Predictions of a model fitted to DFT for known or invented materials (not first-principles results).

amorphous germanium-arsenic-tellurium-selenium (12 at.% Ge, 54 at.% As, 12 at.% Te and 22 at.% Se) was studied in ML-r2SCAN+D3 (remark: a learned potential made the glass), where its ΔE_form equals 0.05 eV per atom.
amorphous Si32.8Ti1.7O58.3N7.2 was studied in ML-r2SCAN meta-GGA (remark: a learned potential made the glass), where its ΔE_form equals -2.67 eV per atom.
Within ML-r2SCAN meta-GGA, amorphous Al-Mg-Si-Sr-O (cation ratio Al:Mg:Si:Sr = 52:23:20:5) (remark: a learned potential made the glass) is found to have a ΔE_form of -3.05 eV per atom.
Within ML-r2SCAN+D3, amorphous Ga8As11Se81 (remark: a learned potential made the glass) is found to have a ΔE_form of -0.06 eV per atom.
amorphous Y-Si-Ta-O (cation ratio Y:Si:Ta = 58:36:6) was studied in ML-r2SCAN meta-GGA (remark: a learned potential made the glass), where its ΔE_form equals -3.45 eV per atom.
amorphous Al46Si39Y15 oxide was studied in ML-r2SCAN meta-GGA (remark: a learned potential made the glass), where its ΔE_form equals -3.14 eV per atom.
amorphous Si27.2Al10.6O46N16.2 was studied in ML-r2SCAN meta-GGA (remark: a learned potential made the glass), where its ΔE_form equals -2.39 eV per atom.
amorphous Si69Ta21La10 oxynitride with 36% N was studied in ML-r2SCAN meta-GGA (remark: a learned potential made the glass), where its ΔE_form equals -2.24 eV per atom.
amorphous Sb70Ta30 oxide was studied in ML-r2SCAN meta-GGA (remark: a learned potential made the glass), where its ΔE_form equals -2.06 eV per atom.
amorphous Ti-Si-Al-Y-O (cation ratio Ti:Si:Al:Y = 36:30:23:11) was studied in ML-r2SCAN meta-GGA (remark: a learned potential made the glass), where its ΔE_form equals -3.11 eV per atom.
amorphous arsenic-antimony-tellurium-sulfur (8 at.% As, 5 at.% Sb, 39 at.% Te and 48 at.% S) was studied in ML-r2SCAN+D3 (remark: a learned potential made the glass), where its ΔE_form equals 0.03 eV per atom.
amorphous Sb79Ta21 oxide was studied in ML-r2SCAN meta-GGA (remark: a learned potential made the glass), where its ΔE_form equals -1.97 eV per atom.
Within ML-r2SCAN meta-GGA, amorphous Si-Al-Ti-La-O (cation ratio Si:Al:Ti:La = 68:21:7:4) (remark: a learned potential made the glass) is found to have a ΔE_form of -3.00 eV per atom.
Within ML-r2SCAN meta-GGA, amorphous Ge61Mg39 oxide (remark: a learned potential made the glass) is found to have a ΔE_form of -2.38 eV per atom.
Within ML-r2SCAN+D3, amorphous gallium-tellurium-sulfur (24 at.% Ga, 67 at.% Te and 9 at.% S) (remark: a learned potential made the glass) is found to have a ΔE_form of -0.17 eV per atom.
amorphous Ta-Y-O (cation ratio Ta:Y = 59:41) was studied in ML-r2SCAN meta-GGA (remark: a learned potential made the glass), where its ΔE_form equals -3.18 eV per atom.
Within ML-r2SCAN meta-GGA, amorphous Ge42Ti32Y26 oxynitride with 23% N (remark: a learned potential made the glass) is found to have a ΔE_form of -2.40 eV per atom.
Within ML-r2SCAN+D3, amorphous germanium-silicon-tellurium-selenium (23 at.% Ge, 16 at.% Si, 8 at.% Te and 53 at.% Se) (remark: a learned potential made the glass) is found to have a ΔE_form of -0.23 eV per atom.
Within ML-r2SCAN meta-GGA, amorphous Mg-Si-O (cation ratio Mg:Si = 54:46) (remark: a learned potential made the glass) is found to have a ΔE_form of -2.93 eV per atom.
Within ML-r2SCAN meta-GGA, amorphous Si-Y-Sr-Ti-O (cation ratio Si:Y:Sr:Ti = 43:38:13:6) (remark: a learned potential made the glass) is found to have a ΔE_form of -3.35 eV per atom.
Within ML-r2SCAN meta-GGA, amorphous Al-Ta-Si-O (cation ratio Al:Ta:Si = 55:29:16) (remark: a learned potential made the glass) is found to have a ΔE_form of -3.03 eV per atom.
amorphous Si20.7Al14.2La3.4O49.3N12.3 was studied in ML-r2SCAN meta-GGA (remark: a learned potential made the glass), where its ΔE_form equals -2.65 eV per atom.
amorphous La26.7Si13.8O43.5N16.1 was studied in ML-r2SCAN meta-GGA (remark: a learned potential made the glass), where its ΔE_form equals -2.86 eV per atom.
Within ML-r2SCAN meta-GGA, amorphous Si-Mg-O (cation ratio Si:Mg = 74:26) (remark: a learned potential made the glass) is found to have a ΔE_form of -2.91 eV per atom.
Within ML-r2SCAN meta-GGA, amorphous Si45Ta39Al16 oxynitride with 24% N (remark: a learned potential made the glass) is found to have a ΔE_form of -2.42 eV per atom.
Within ML-r2SCAN meta-GGA, amorphous Si22.3Al17.5O38.5N21.6 (remark: a learned potential made the glass) is found to have a ΔE_form of -2.25 eV per atom.
amorphous antimony-selenium-sulfur (8 at.% Sb, 33 at.% Se and 59 at.% S) was studied in ML-r2SCAN+D3 (remark: a learned potential made the glass), where its ΔE_form equals 0.05 eV per atom.
Within ML-r2SCAN meta-GGA, amorphous Se90La10 oxide (remark: a learned potential made the glass) is found to have a ΔE_form of -1.64 eV per atom.
Within ML-r2SCAN meta-GGA, amorphous Al68As25Y7 oxide (remark: a learned potential made the glass) is found to have a ΔE_form of -2.88 eV per atom.
Within ML-r2SCAN meta-GGA, amorphous Si-Sr-Y-Ta-O (cation ratio Si:Sr:Y:Ta = 52:38:6:4) (remark: a learned potential made the glass) is found to have a ΔE_form of -3.17 eV per atom.
Within ML-r2SCAN meta-GGA, amorphous La53Si47 oxynitride with 27% N (remark: a learned potential made the glass) is found to have a ΔE_form of -2.84 eV per atom.
Within ML-r2SCAN meta-GGA, amorphous La17.7Si16.9Sc3.8O52.3N9.2 (remark: a learned potential made the glass) is found to have a ΔE_form of -3.11 eV per atom.